A fitted model's guesses for materials that may not exist (not first-principles results):

monoclinic CdCu₂GeTe₃Se [Cm] / ML-r²SCAN+rVV10 / E_f: -0.24 eV per atom
interface between a-Si₀.₆Ge₀.₄O₁.₆ and In₂AsP / ML-r²SCAN with hybrid band edges (remark: a learned potential made the glass; this method failed a lab check) / electron barrier height: 3.58 eV